Surrogate-model predictions

Q: What does ML-predicted r²SCAN+rVV10 give for the YZn(100)/Mo₂N(001) interface?
A: The work of separation is 2.92 J/m².

Q: What does ML-predicted r²SCAN+rVV10 give for the Sr₄As₂O(001)/Ar(111) interface?
A: The work of separation is 0.11 J/m².

Q: What does ML-predicted r²SCAN+rVV10 give for the TiRu(100)/HfPdSn(100) interface (remark: this method failed a lab check: work of separation)?
A: The work of separation is 4.84 J/m².

Q: What does ML-predicted r²SCAN+rVV10 give for orthorhombic perovskite-structured YAlO₃(100) with a CoAl(110) overlayer (remark: this method failed a lab check: a work of adhesion's change between two substrates)?
A: The work of separation is 1.5 J/m².

Task: estimate the ML-predicted r²SCAN+rVV10 result for the MoP(101̄0)/Mg₂Ge(110) interface (remark: this method failed a lab check: work of separation).
Answer: work of separation 1.67 J/m²

Task: estimate the ML-predicted r²SCAN+rVV10 result for Cmce CoGe2(201) on Pm-3m CoGa(110).
Answer: work of separation 3.1 J/m²

Task: estimate the ML-predicted r²SCAN+rVV10 result for the LaSF(101)/SrHfO₃(010) interface.
Answer: work of separation 1.32 J/m²

Task: estimate the ML-predicted r²SCAN+rVV10 result for the SrMg(110)/KSmS₂(101̄4) interface (remark: this method failed a lab check: work of separation).
Answer: work of separation 0.84 J/m²

Q: What does ML-predicted r²SCAN+rVV10 give for Pm-3m Cu3Au(100) on Pm-3m YAg(100)?
A: The work of separation is 3.39 J/m².

Q: What does ML-predicted r²SCAN+rVV10 give for Cmcm TaB(010) on I-42d CuBSe2(101) (remark: this method failed a lab check: work of separation)?
A: The work of separation is 3.08 J/m².

Q: What does ML-predicted r²SCAN+rVV10 give for I4/mmm Pa(101) on P4/nmm TaMoN(001)?
A: The work of separation is 3.52 J/m².

Task: estimate the ML-predicted r²SCAN+rVV10 result for Fddd TiSi2(010) on I4/mcm Mo5Ge3(110).
Answer: work of separation 3.47 J/m²

Task: estimate the ML-predicted r²SCAN+rVV10 result for P63/mmc Pt2B(0001) on Fddd TiGe2(010).
Answer: work of separation 3.25 J/m²

Q: What does ML-predicted r²SCAN+rVV10 give for P63/m Nb3Se4(11-20) on Pnma BaH2(011) (remark: this method failed a lab check: work of separation)?
A: The work of separation is 0.81 J/m².

Task: estimate the ML-predicted r²SCAN+rVV10 result for the Mn₅Ge₃(101̄0)/Cu₆Sn₅(100) interface.
Answer: work of separation 1.94 J/m²

Task: estimate the ML-predicted r²SCAN+rVV10 result for the Ni₃C(011̄2)/ZnCN₂(110) interface (remark: this method failed a lab check: work of separation).
Answer: work of separation 1.36 J/m²

Task: estimate the ML-predicted r²SCAN+rVV10 result for Pm-3m ScAl3(100) on Fm-3m HfC(100).
Answer: work of separation 2.4 J/m²

Task: estimate the ML-predicted r²SCAN+rVV10 result for the Cu₂ZnGeTe₄(001)/CsBr(100) interface.
Answer: work of separation 0.3 J/m²

Q: What does ML-predicted r²SCAN+rVV10 give for the TlErS₂(0001)/hexagonal Si₃N₄(0001) interface?
A: The work of separation is 0.65 J/m².

Q: What does ML-predicted r²SCAN+rVV10 give for the FeSn(0001)/BaCl₂(001) interface (remark: this method failed a lab check: work of separation)?
A: The work of separation is 0.51 J/m².

Task: estimate the ML-predicted r²SCAN+rVV10 result for TiO₂(110) (brookite type) with a Hf(0001) overlayer (remark: this method failed a lab check: a work of adhesion's change between two substrates).
Answer: work of separation 2.91 J/m²

Task: estimate the ML-predicted r²SCAN+rVV10 result for the LaMg₃(100)/Ag₂BaSnSe₄(001) interface (remark: this method failed a lab check: work of separation).
Answer: work of separation 2.12 J/m²

Q: What does ML-predicted r²SCAN+rVV10 give for Fm-3m K2PtCl6(100) on F-43m ZnSe(110)?
A: The work of separation is 0.17 J/m².

Q: What does ML-predicted r²SCAN+rVV10 give for the Ni₂Ge(001)/HoNiSb(110) interface (remark: this method failed a lab check: work of separation)?
A: The work of separation is 2.8 J/m².